Surrogate-model predictions for materials that may not exist:

[ML-DFT-r2SCAN] La10As3S5O2 (C2/m): bulk modulus B = 83 GPa
[ML-DFT-PBEsol] NiIrZn2 (Cmcm): bulk modulus B = 196 GPa
[ML-DFT-r2SCAN] GaV3S6 (P-1): bulk modulus B = 58 GPa
[ML-DFT-r2SCAN] LiTi6P3S5 (F-43m): bulk modulus B = 93 GPa
[ML-r²SCAN+rVV10] Ca2Mg3CdNiS7 (P1): bulk modulus B = 65 GPa
[ML-r²SCAN+rVV10] LiAgIn2S4 (P21): bulk modulus B = 47.1 GPa
[ML-DFT-r2SCAN] MnCu2Ag2SnAu2Se12 (P2): bulk modulus B = 44.8 GPa
[ML-DFT-r2SCAN] Nd2Sc3CuSi2B6 (P-6m2): bulk modulus B = 127 GPa
[ML-DFT-r2SCAN] K3Pd2AgAl3 (P-62m): bulk modulus B = 30.1 GPa
[ML-r²SCAN+rVV10] CaY5Sb6 (C2/m): bulk modulus B = 60 GPa
[ML-DFT-r2SCAN] Ti5Ru4Ir (P4/mmm): bulk modulus B = 234 GPa
[ML-DFT-r2SCAN] Fe3CoGa4 (R3): bulk modulus B = 135 GPa
[ML-DFT-r2SCAN] BaSr2Sn3S4O8 (P-1): bulk modulus B = 38.6 GPa
[ML-DFT-r2SCAN] InGaFe3Pt15 (Cm): bulk modulus B = 231 GPa
[ML-DFT-r2SCAN] BPSe2S2 (P2/c): bulk modulus B = 12.7 GPa
[ML-r²SCAN+rVV10] LuAgTe2 (P3m1): bulk modulus B = 51.3 GPa
[ML-DFT-r2SCAN] Nb2TlIn (P-6m2): bulk modulus B = 115 GPa
[ML-DFT-PBEsol] La3Pd8Sb4 (Fm-3m): bulk modulus B = 115 GPa
[ML-r²SCAN+rVV10] RaZn3Se4 (P3121): bulk modulus B = 51.3 GPa
[ML-DFT-r2SCAN] Li5GeSi (P4/mmm): bulk modulus B = 37.1 GPa
[ML-DFT-r2SCAN] Zn3Ag2Se5 (P21/c): bulk modulus B = 53 GPa
[ML-DFT-r2SCAN] Pr2Cu2Cd (C2/m): bulk modulus B = 60 GPa
[ML-DFT-r2SCAN] Sr2Hf2Ta3Fe4Sb5S2 (I-4m2): bulk modulus B = 97 GPa
[ML-DFT-r2SCAN] Y7In16Sb (P6/mmm): bulk modulus B = 60 GPa